Estimates for ideal, clean interfaces

Within ML-estimated r2SCAN+rVV10, cubic Laves phase HfMo$_2$(110) on top of bcc Na(110) is found to have an interface separation energy of 1.41 J/m².
cubic GeTe(110) on top of orthorhombic LaYO$_3$(001) was studied in ML-estimated r2SCAN+rVV10, where its interface separation energy equals 1.11 J/m².
Within ML-estimated r2SCAN+rVV10, Pm-3m ScRh3(100) on I41/amd HfSiO4(101) (remark: this method failed a lab check: work of separation) is found to have an interface separation energy of 1.97 J/m².
tetragonal W$_2$B(211) on top of cubic BaSnO$_3$(110) was studied in ML-estimated r2SCAN+rVV10 (remark: this method failed a lab check: work of separation), where its interface separation energy equals 2.82 J/m².
Within ML-estimated r2SCAN+rVV10, tetragonal CoPt(101) on top of MAX-phase Ti$_2$GaN(0001) is found to have an interface separation energy of 5.51 J/m².
Fd-3m TiW(100) [bcc (100)] on F-43m TbNiSb(100) was studied in ML-estimated r2SCAN+rVV10 (remark: this method failed a lab check: work of separation), where its interface separation energy equals 3.33 J/m².
Within ML-estimated r2SCAN+rVV10, B2 YAg(110) on top of tetragonal Ni$_3$P(110) is found to have an interface separation energy of 2.88 J/m².
Within ML-estimated r2SCAN+rVV10, cubic MgPd(110) on top of cubic TiW(100) [bcc (100)] is found to have an interface separation energy of 3.06 J/m².
Within ML-estimated r2SCAN+rVV10, Fm-3m KCl(100) on Fdd2 Ba3P4(100) is found to have an interface separation energy of 0.28 J/m².
Within ML-estimated r2SCAN+rVV10, hexagonal Zr$_5$Al$_3$C(10-10) on top of perovskite PrScO$_3$(100) (remark: this method failed a lab check: work of separation) is found to have an interface separation energy of 2.02 J/m².
Within ML-estimated r2SCAN+rVV10, cubic AcH$_2$(110) on top of hexagonal WSe$_2$(0001) (remark: this method failed a lab check: work of separation) is found to have an interface separation energy of 0.92 J/m².
tetragonal NbTe$_4$(110) on top of rhombohedral GaF$_3$(10-14) was studied in ML-estimated r2SCAN+rVV10 (remark: this method failed a lab check: work of separation), where its interface separation energy equals 0.54 J/m².
hexagonal NbSi$_2$(0001) on top of orthorhombic PtSi(101) was studied in ML-estimated r2SCAN+rVV10, where its interface separation energy equals 3.43 J/m².
Within ML-estimated r2SCAN+rVV10, β-MoTe$_2$(001) on top of orthorhombic CoB(001) is found to have an interface separation energy of 1.11 J/m².
monoclinic Cu$_2$SnS$_3$(010) on top of orthorhombic YAlO$_3$(001) was studied in ML-estimated r2SCAN+rVV10, where its interface separation energy equals 1.37 J/m².
tetragonal HgCdTe$_2$(100) [zincblende (110)] on top of perovskite NdScO$_3$(001) was studied in ML-estimated r2SCAN+rVV10, where its interface separation energy equals 0.66 J/m².
Within ML-estimated r2SCAN+rVV10, tetragonal TaP(001) on top of tetragonal YPO$_4$(110) (remark: this method failed a lab check: work of separation) is found to have an interface separation energy of 1.61 J/m².
Fm-3m DyH2(110) on Pm-3m TiTc(110) was studied in ML-estimated r2SCAN+rVV10, where its interface separation energy equals 2.37 J/m².
Within ML-estimated r2SCAN+rVV10, bcc Na(110) on top of NaCl-type NdTe(100) is found to have an interface separation energy of 0.49 J/m².
Within ML-estimated r2SCAN+rVV10, Pnma HfSi(210) on I4/mcm Ir3Si(001) is found to have an interface separation energy of 5.15 J/m².
the Al-ended V$_2$AlC(0001) (211 MAX structure)/Cu$_3$Au(111) interface was studied in ML-estimated r2SCAN+rVV10 (remark: this method has passed no lab check, and failed one on pairs that react), where its work of interfacial separation per unit area equals 3.18 J/m².
P4/mbm V3B2(100) on Pm-3m NiAl(110) was studied in ML-estimated r2SCAN+rVV10, where its interface separation energy equals 3.92 J/m².
I4/m Zr5Te4(100) on I-4 ZnAl2Se4(100) was studied in ML-estimated r2SCAN+rVV10 (remark: this method failed a lab check: work of separation), where its interface separation energy equals 0.84 J/m².
Within ML-estimated r2SCAN+rVV10, α-Al(100) on top of cubic Laves phase NdPt$_2$(110) is found to have an interface separation energy of 3.42 J/m².
NiAs-type RhTe(10-10) on top of antiperovskite Ti$_3$AlC(100) was studied in ML-estimated r2SCAN+rVV10, where its interface separation energy equals 2.46 J/m².
anti-ThCr2Si2-type Gd$_2$BiO$_2$(101) on top of rhombohedral LiPb(10-11) was studied in ML-estimated r2SCAN+rVV10, where its interface separation energy equals 1.13 J/m².
Within ML-estimated r2SCAN+rVV10, Cmcm YGe3(010) on P63/mmc NiSb(10-10) is found to have an interface separation energy of 2.15 J/m².
Within ML-estimated r2SCAN+rVV10, trigonal Ni$_2$In$_3$(10-10) on top of D03 Fe$_3$Si(111) is found to have an interface separation energy of 3.5 J/m².
tetragonal Ca$_2$ZnN$_2$(001) on top of monoclinic HfZrO$_4$(001) [ferroelectric hafnia (100)] was studied in ML-estimated r2SCAN+rVV10, where its interface separation energy equals 1.51 J/m².
Within ML-estimated r2SCAN+rVV10, Pm-3m YbHg(110) on Fm-3m ZrC(100) is found to have an interface separation energy of 1.72 J/m².
Within ML-estimated r2SCAN+rVV10, cubic Fe(111) on top of monoclinic As$_2$Te$_3$(100) (remark: this method failed a lab check: work of separation) is found to have an interface separation energy of 2.7 J/m².
Cmcm NiB(010) on P63mc MoN(10-11) was studied in ML-estimated r2SCAN+rVV10, where its interface separation energy equals 2.78 J/m².